Estimates for ideal, clean interfaces

## Ti₃InN(111)/InP(110) interface
ML-estimated r²SCAN+rVV10 results
remark: this method failed a lab check: work of separation
work of separation: 2.4 J m-2

## CuZn(110) on a rutile-structured IrO₂(100) substrate
ML-estimated r²SCAN+rVV10 results
remark: this method has passed no lab check, and failed one on pairs that react
work of separation: 2.7 J m-2

## Nb₃Al₂C(100)/AlF₃(011̄2) interface
ML-estimated r²SCAN+rVV10 results
remark: this method failed a lab check: work of separation
work of separation: 1.1 J m-2

## Mg(0001)/SrSn(001) interface
ML-estimated r²SCAN+rVV10 results
work of separation: 0.9 J m-2

## CuAu(110)/NaCl(110) interface
ML-estimated r²SCAN+rVV10 results
remark: this method failed a lab check: work of separation
work of separation: 0.6 J m-2

## W₅Si₃(110)/Bi(011̄2) interface
ML-estimated r²SCAN+rVV10 results
work of separation: 2.2 J m-2

## AgMg(110) on Al2O3(01−12) (corundum structure)
ML-estimated r²SCAN+rVV10 results
remark: this method failed a lab check: a work of adhesion's change between two substrates
work of separation: 1.2 J m-2

## I41md NbAs(101) on R-3m KErS2(0001)
ML-estimated r²SCAN+rVV10 results
remark: this method failed a lab check: work of separation
work of separation: 0.3 J m-2

## ScPtSb(110)/Rb₃AuO(110) interface
ML-estimated r²SCAN+rVV10 results
work of separation: 1 J m-2

## Tc(101̄0)/LaMg₃(100) interface
ML-estimated r²SCAN+rVV10 results
work of separation: 2.9 J m-2

## Cmcm ScGe(111) on Fd-3m C(111)
ML-estimated r²SCAN+rVV10 results
remark: this method failed a lab check: work of separation
work of separation: 4.2 J m-2

## R-3m Bi2Te3(0001) on P63/mmc TlInS2(0001)
ML-estimated r²SCAN+rVV10 results
work of separation: 0.2 J m-2

## F-43m GaAs(110) on Cmc21 Cs2Se3(010)
ML-estimated r²SCAN+rVV10 results
work of separation: 0.3 J m-2

## Pt₃Sn(111) on a TiO₂(100) (rutile type) substrate
ML-estimated r²SCAN+rVV10 results
remark: this method failed a lab check: a work of adhesion's change between two substrates
work of separation: 0.6 J m-2

## Ni₃Se₂(011̄2)/CsHgF₃(100) interface
ML-estimated r²SCAN+rVV10 results
remark: this method failed a lab check: work of separation
work of separation: 0.6 J m-2

## I4/mmm MoSi2(110) on F-43m CdTe(111)B
ML-estimated r²SCAN+rVV10 results
remark: this method failed a lab check: work of separation
work of separation: 1.4 J m-2

## MgAg(100)/YRh₂(100) interface
ML-estimated r²SCAN+rVV10 results
work of separation: 2.6 J m-2

## SrPd₂(111)/Mo₅Si₃(110) interface
ML-estimated r²SCAN+rVV10 results
work of separation: 2.5 J m-2

## Pt₃Sn(111) on a B-ended aluminium diboride-structured YB₂(0001) substrate
ML-estimated r²SCAN+rVV10 results
remark: this method has passed no lab check, and failed one on pairs that react
work of separation: 4 J m-2

## F-43m ZnSe(110) on R-3m NaLuS2(10-14)
ML-estimated r²SCAN+rVV10 results
work of separation: 0.5 J m-2

## CoSi₂(111)/Ca₄P₂O(001) interface
ML-estimated r²SCAN+rVV10 results
remark: this method failed a lab check: work of separation
work of separation: 1.1 J m-2

## Sb₂Te(0001)/Sn₂S₃(001) interface
ML-estimated r²SCAN+rVV10 results
remark: this method failed a lab check: work of separation
work of separation: 0.3 J m-2

## trigonal SiO₂(101̄1)/Ca₃SnO(110) interface
ML-estimated r²SCAN+rVV10 results
work of separation: 2.8 J m-2

## NbIr(110)/Ir(111) interface
ML-estimated r²SCAN+rVV10 results
work of separation: 5.8 J m-2